All values below are estimates from a machine-learned model of what the named method would give, not calculations or measurements. Some random noise has been added.

With ML-predicted HSE, the E_bind (energy released on pairing) for neutral defects for a vacancy on the boron sublattice complexed with a selenium-for-arsenic substitution (VB–SeAs) in cubic boron arsenide (F-43m, no. 216) is 2.1 eV.
When the complex formed by Cr incorporated on the N sublattice and the Al interstitial (Cr_N–Al_i) in orthorhombic disilicon dinitride oxide (Cmc21) is treated with ML-predicted HSE, the E_bind (neutral defects, positive if bound) is 3.52 eV.
The ML-predicted HSE value of the neutral-pair binding energy (positive when the pair is more stable than its separate neutral parts) for an empty Se lattice site immediately neighbouring Ag on the W sublattice in 1L-WSe2 is 1.27 eV.
As for the Zr–W complex (Zr_Ti–W_i) in rutile TiO2, the pairing energy for neutral pair from neutral constituents (positive if bound) with ML-predicted HSE comes out at 0.3 eV.
We report the ML-predicted HSE association energy (neutral defects, energy cost of separating the pair) for the complex formed by Br incorporated on the P sublattice and interstitial Co in Ga1 P1 as 0.9 eV.
Going by ML-predicted HSE, the E_bind for neutral pair from neutral constituents (energy released on pairing) for the Zr–Ti complex (Zr_W–Ti_i) in tungstenite (tungsten disulfide) (P6_3/mmc) should be 2.0 eV.
In this work, the binding energy (neutral defects, positive if bound) for a vacancy of O next to C on Ce's site in ceria (CeO2) (Fm-3m) at the ML-predicted HSE level is 0.8 eV.
